ML estimates for real and hypothetical materials (not first-principles results)

[ML-r²SCAN+rVV10] C72Si28 glass (mass density 2.884 g cm⁻³) (remark: a learned potential made the glass): modulus of elasticity = 310 GPa
[ML-r²SCAN+rVV10] amorphous Hf58Si34La8 oxynitride with 40% N (remark: a learned potential made the glass): modulus of elasticity = 139 GPa
[ML-r²SCAN+rVV10] La2O3-ZrO2-HfO2 glass (molar ratio 41.8:41.1:17) (remark: a learned potential made the glass): modulus of elasticity = 98 GPa
[ML-r²SCAN+rVV10] Pb55Sb45 glass (remark: a learned potential made the glass): modulus of elasticity = 29.2 GPa
[ML-r²SCAN+rVV10] amorphous B75N15Si10 at 1.986 g/cm³ (remark: a learned potential made the glass): modulus of elasticity = 177 GPa
[ML-r²SCAN+rVV10] B2O3-SiO2-Nb2O5 glass (molar ratio 34.6:52.9:12.5) (remark: a learned potential made the glass): modulus of elasticity = 42.2 GPa
[ML-r²SCAN+rVV10] Si81Ag19 glass (remark: a learned potential made the glass): modulus of elasticity = 90 GPa
[ML-r²SCAN+rVV10] MgO-SiO2-HfO2 glass (molar ratio 69:18:13) (remark: a learned potential made the glass): modulus of elasticity = 124 GPa
[ML-r²SCAN+rVV10] amorphous Si69P17Al14 oxide (remark: a learned potential made the glass): modulus of elasticity = 66 GPa
[ML-r²SCAN] non-crystalline Ta68Ni19Si13 (remark: a learned potential made the glass; the modulus is about 15% above a fully relaxed glass's): modulus of elasticity = 167 GPa
[ML-r²SCAN+rVV10] Al2O3-TiO2-HfO2 glass (molar ratio 29.9:53.2:16.9) (remark: a learned potential made the glass): modulus of elasticity = 144 GPa
[ML-r²SCAN+rVV10] SiO2-CaO-Al2O3 glass (molar ratio 59:31.7:9.3) (remark: a learned potential made the glass): modulus of elasticity = 74 GPa
[ML-r²SCAN+rVV10] SiO2-CaO glass (molar ratio 98:2) (remark: a learned potential made the glass): modulus of elasticity = 68 GPa
[ML-r²SCAN+rVV10] amorphous Si45Ti23B16Na16 oxide (remark: a learned potential made the glass): modulus of elasticity = 55 GPa
[ML-r²SCAN+rVV10] Ge53Te23As18P6 glass (remark: a learned potential made the glass): modulus of elasticity = 43.4 GPa
[ML-r²SCAN] B44Fe25Co22Hf9 glass (remark: a learned potential made the glass; the modulus is about 15% above a fully relaxed glass's): modulus of elasticity = 218 GPa